## La3Al2FeO9 [P-3m1]
ML-r2SCAN+U results
mean electron mass: 10.2 m_e

## K2VGaCl3F5 [Immm]
ML-r2SCAN+U results
mean electron mass: 26.4 m_e

## NiI2·6H2O [P321]
ML-r2SCAN+rVV10 results
mean electron mass: 11.6 m_e

## BaNaGa6AsS18 [Cc]
ML-r2SCAN+rVV10 results
mean electron mass: 2.77 m_e